Calculated results with some random noise added

{"compound": "monoclinic HfO2", "space_group": "P21/c", "system": "La on Hf's site next to Ta on Hf's site", "method": "approximate HSE06", "Eb for La_Hf′ + Ta_Hf′ -> (La_Hf-Ta_Hf)′′ (energy released on pairing) [eV]": 0.09}
{"compound": "GaN", "system": "arsenic–phosphorus complex (As_N–P_N)", "method": "approximate HSE06", "Eb for As_N^{×} + P_N^{×} -> (As_N-P_N)^{×} (energy released on pairing) [eV]": 0.28}